Os (0001) deposited on rock salt-type CaO (001) by ML-r²SCAN+rVV10 (remark: this method failed a lab check) => reversible work per unit area to separate the interface into two free surfaces 1.0 J/m^2
tetragonal Bi2 Gd1 I1 O4 (space group P4/mmm), at 300 K by ML-DFT-r2SCAN => kL (no isotope scattering) 6 W/m·K
W(110) on CaTiO3(001) (orthorhombic perovskite structure) by ML-r²SCAN+rVV10 (remark: this method failed a lab check) => reversible work per unit area to separate the interface into two free surfaces 2.0 J/m^2
Ni (111) deposited on ζ-Fe2N-type Mo₂C (111) by ML-r²SCAN+rVV10 (remark: this method failed a lab check) => reversible work per unit area to separate the interface into two free surfaces 3.8 J/m^2
V5Si3 on AlN(000-1) by ML-DFT-r2SCAN => interfacial energy per unit area (γ_int) 3.0 J/m^2
orthorhombic Pt-Ag-Ga compound PtAg₂Ga₆ (space group Immm), (011) facet by ML-DFT-r2SCAN => γ_surf 0.8 J/m^2
hexagonal calcium zirconium nickel arsenide CaZrNi₂As₂ (space group P6₃/mmc), (0001) facet by an ML model of the study of adsorption in HSE06 (starting from r²SCAN's structures) => adsorption energy E_ads of S at the HSE06 level -2.2 eV
V (110) deposited on Nb-ended 211 MAX-type Nb₂AlC (0001) by ML-r²SCAN+rVV10 (remark: this method failed a lab check) => reversible work per unit area to separate the interface into two free surfaces 5.1 J/m^2
rhombohedral lanthanum nickel hafnium oxide La₂NiHfO₆ (space group R3̄), (0001) facet by ML-DFT-r2SCAN => ionisation energy 4.7 eV
monoclinic sodium vanadium chromium oxide Na₄VCrO₆ (space group C2) by ML-r²SCAN+U => estimated energy band gap 1.5 eV
Fe-langasite Ba₃Fe₃SbSi₂O₁₄ by ML-r²SCAN+U => electron band mass 11 m0
cubic Y-Nb-Zn-Ir compound YNbZnIr (space group F4̄3m) by ML-DFT-r2SCAN => formation energy from the elements -0.3 eV/atom